Machine-learning estimates, not calculations

- ceria (CeO2) (space group Fm-3m), one Sc atom in place of a host Ce atom immediately neighbouring Ca at a site normally held by Ce: estimated HSE06 charge-conserving binding energy for Ca_Ce(0) + Sc_Ce(-1) → Ca_Ce–Sc_Ce(-1) 0.79 eV
- Ga2O3 (space group C2/m), Mn_Ga with a neighbouring V_Ga with charge -4, β-phase: ML-predicted r2SCAN activation energy for migration 2.05 eV
- diamond cubic Si (space group Fd-3m), vacancy left by a missing Si atom directly beside interstitial Be: estimated HSE06 binding energy at E_F = the valence band's top 1.32 eV
- C-type Sc2O3, C substituting for Sc paired with an interstitial H atom at nearest-neighbour distance: surrogate HSE06 binding energy of the neutral pair 5.3 eV